Surrogate-model predictions

crystal & method & remark & ideal work of separation [J/m^2] \\
\hline
Zr(0001) deposited on Al-ended V2AlC(0001) & ML-r²SCAN+rVV10 & this method has passed no lab check, and failed one on pairs that react & 3.47 \\
orthorhombic Pd7Se4(100)/cubic Cu3Au(100) interface & ML-r²SCAN+rVV10 & - & 2.87 \\
bcc Cs(111)/orthorhombic TaNi3(100) interface & ML-r²SCAN+rVV10 & - & 0.99 \\
orthorhombic Ag3PSe4(010)/cubic ZnSe(111)A interface & ML-r²SCAN+rVV10 & - & 0.49 \\
rhombohedral LiPb(10-11)/rhombohedral Fe2O3(0001) interface & ML-r²SCAN+rVV10 & this method failed a lab check: work of separation & 2.51 \\
CrB-type TaB(010)/rhombohedral MoS2(0001) interface & ML-r²SCAN+rVV10 & this method failed a lab check: work of separation & 1.95 \\
P63/mcm Zr5Al3C(10-10) on F-43m CdTe(110) & ML-r²SCAN+rVV10 & this method failed a lab check: work of separation & 1.51 \\
orthorhombic Ta5B6(010)/monoclinic TaON(100) interface & ML-r²SCAN+rVV10 & this method failed a lab check: work of separation & 1.81 \\
orthorhombic antiperovskite Ca3AsN(100)/orthorhombic perovskite NaMgF3(001) interface & ML-r²SCAN+rVV10 & - & 0.52 \\
fcc Pb(111)/cubic Fe(110) interface & ML-r²SCAN+rVV10 & - & 2.48 \\
orthorhombic Rh2O3(100)/4H SiC(11-20) interface & ML-r²SCAN+rVV10 & - & 4.15 \\
spinel MgIn2S4(100)/tetragonal SrO2(001) interface & ML-r²SCAN+rVV10 & - & 0.32 \\
Pb(001) on TiO2(110) (rutile structure) & ML-r²SCAN+rVV10 & this method failed a lab check: a work of adhesion's change between two substrates & 0.71 \\
TaN(10-11) (P-6m2)/α-W(111) interface & ML-r²SCAN+rVV10 & - & 5.34 \\
monoclinic Pt3Si(110)/rhombohedral Bi2Se3(0001) interface & ML-r²SCAN+rVV10 & this method failed a lab check: work of separation & 0.88 \\
cubic TiPtSn(110)/trigonal HfS2(0001) interface & ML-r²SCAN+rVV10 & - & 0.82 \\
Pm-3m PrB6(111) on P63/mmc K3As(0001) & ML-r²SCAN+rVV10 & this method failed a lab check: work of separation & 0.83 \\
orthorhombic AuSn4(110)/cubic Ge(110) interface & ML-r²SCAN+rVV10 & this method failed a lab check: work of separation & 1.43 \\
tetragonal MoSi2(101)/trigonal Se(10-10) interface & ML-r²SCAN+rVV10 & this method failed a lab check: work of separation & 1.81 \\
tetragonal CoGa3(100)/hexagonal WSe2(0001) interface & ML-r²SCAN+rVV10 & this method failed a lab check: work of separation & 0.68 \\
L12 VIr3(111)/cubic SiC2N4(111) interface & ML-r²SCAN+rVV10 & this method failed a lab check: work of separation & 1.59 \\
cubic Ca(110)/orthorhombic NiGe(101) interface & ML-r²SCAN+rVV10 & - & 2.43 \\
P63/mmc Zr(0001) on Pm-3m CsBr(110) & ML-r²SCAN+rVV10 & this method failed a lab check: work of separation & 0.64 \\
tetragonal CuAu(001)/orthorhombic HfSi2(021) interface & ML-r²SCAN+rVV10 & - & 3.2 \\
monoclinic BiVO4(010)/rhombohedral BaTiF6(10-10) interface & ML-r²SCAN+rVV10 & - & 0.44 \\
TiO2(112) (I4_1/amd)/orthorhombic Bi2TeO5(100) interface & ML-r²SCAN+rVV10 & - & 0.52 \\
C40 TaGe2(10-10)/cubic ZrRu(110) interface & ML-r²SCAN+rVV10 & - & 3.54 \\
cubic TiIr3(110)/C15 MgCu2(100) interface & ML-r²SCAN+rVV10 & - & 3.92 \\
tetragonal TeO2(101)/rhombohedral RbNdSe2(10-14) interface & ML-r²SCAN+rVV10 & - & 0.73 \\
P63/mmc Ru(10-10) on P41212 MgAs4(100) & ML-r²SCAN+rVV10 & this method failed a lab check: work of separation & 2.9 \\
Pm-3m LaMg(111) on P-3m1 CaMg2As2(0001) & ML-r²SCAN+rVV10 & this method failed a lab check: work of separation & 1.25 \\
fcc Pd(100)/hexagonal MoS2(0001) interface & ML-r²SCAN+rVV10 & this method failed a lab check: work of separation & 1.72 \\